ML estimates for possibly hypothetical materials (not calculations).

Calculations on SrPbCdO2Cl2 (Cm, no. 8) with ML-r2SCAN+U and HSE06 yield a lattice contribution to the static dielectric constant of 10.2. Calculations on HgZnSe2 (Pmn21, no. 31) with ML-r²SCAN yield a lattice contribution to the static dielectric constant of 6.8. Calculations on Sr(HGeO3)2 (P-1) with ML-r2SCAN and r2SCAN+rVV10 yield a lattice contribution to the static dielectric constant of 4.8. Calculations on Sr3MgGeO6 (R-3c, no. 167) with ML-r²SCAN yield a lattice contribution to the static dielectric constant of 9.5. With ML-r²SCAN, we obtain for LiTiO(AsO4) (Pnma, no. 62) a lattice contribution to the static dielectric constant of 10.1. Calculations on Cu4MgSi2S7 (C2, no. 5) with ML-r2SCAN and PBEsol+U yield a lattice contribution to the static dielectric constant of 1.95. Calculations on LiCrMo4O10 (Pnc2, no. 30) with ML-r2SCAN+U and HSE06 yield a lattice contribution to the static dielectric constant of 8.6. With ML-r²SCAN, we obtain for LaAlW2Au2O12 (P21, no. 4) a lattice contribution to the static dielectric constant of 9.4. Calculations on CsZnCrTe3 (P21/m) with ML-r²SCAN yield a lattice contribution to the static dielectric constant of 4.10. With ML-r2SCAN and r2SCAN+rVV10, we obtain for C14H10O6Po (C2/m, no. 12) a lattice contribution to the static dielectric constant of 1.83. With ML-r2SCAN+U and HSE06, we obtain for FeSeF7 (C2/c) a lattice contribution to the static dielectric constant of 6.2. With ML-r²SCAN, we obtain for MgCdTe2 (P-4m2, no. 115) a lattice contribution to the static dielectric constant of 2.74. Calculations on In2Co2GeS7 (P21/c) with ML-r2SCAN and HSE06 yield a lattice contribution to the static dielectric constant of 4.8. With ML-r2SCAN+U and HSE06, we obtain for SrSnF5 (C2/c, no. 15) a lattice contribution to the static dielectric constant of 5.1. With ML-r2SCAN and r2SCAN+rVV10, we obtain for Y2S3 (C2) a lattice contribution to the static dielectric constant of 9.3. With ML-r2SCAN and r2SCAN+rVV10, we obtain for TlYS2 (P63/mmc, no. 194) a lattice contribution to the static dielectric constant of 15.4. With ML-r2SCAN and r2SCAN+rVV10, we obtain for Sr6Zn3Sb4As3P9 (P-1, no. 2) a lattice contribution to the static dielectric constant of 7.8. Calculations on Li4TaSb3O12 (R3) with ML-r²SCAN yield a lattice contribution to the static dielectric constant of 12.6. Calculations on Lu3Se2SICl2 (Pmmn, no. 59) with ML-r2SCAN and r2SCAN+rVV10 yield a lattice contribution to the static dielectric constant of 4.8. With ML-r2SCAN+U and HSE06, we obtain for FeSbF4 (C2/m) a lattice contribution to the static dielectric constant of 6.7. With ML-r²SCAN, we obtain for BaSrSn2As4S8O8 (C2, no. 5) a lattice contribution to the static dielectric constant of 5.4. Calculations on GeSe (P21/m, no. 11) with ML-r2SCAN and r2SCAN+rVV10 yield a lattice contribution to the static dielectric constant of 13.1. Calculations on CrNiTe4PO16 (Cc, no. 9) with ML-r2SCAN+U and HSE06 yield a lattice contribution to the static dielectric constant of 7.0. With ML-r²SCAN, we obtain for Fe3(BO3)S3 (P-1, no. 2) a lattice contribution to the static dielectric constant of 4.9. Calculations on Sr3GdInS6 (R-3c, no. 167) with ML-r2SCAN+rVV10 and HSE06 yield a lattice contribution to the static dielectric constant of 8.8. Calculations on natrotantite (Na2Ta4O11) with ML-r²SCAN yield a lattice contribution to the static dielectric constant of 49. Calculations on MoOCl3 (P-421m, no. 113) with ML-r2SCAN+U and HSE06 yield a lattice contribution to the static dielectric constant of 2.05. With ML-r²SCAN, we obtain for Ba2Cd2As2O (Cm, no. 8) a lattice contribution to the static dielectric constant of 11.9. Calculations on K3Tl(SeO4)2 (P-3m1, no. 164) with ML-r²SCAN yield a lattice contribution to the static dielectric constant of 11.3. Calculations on BaSrTi2O6 (P-3) with ML-r2SCAN+U and HSE06 yield a lattice contribution to the static dielectric constant of 42.8. With ML-r2SCAN and r2SCAN+rVV10, we obtain for GaSiS3 (P-31m, no. 162) a lattice contribution to the static dielectric constant of 7.6. With ML-r2SCAN and HSE06, we obtain for Pm2W4O15 (P21/c, no. 14) a lattice contribution to the static dielectric constant of 4.8.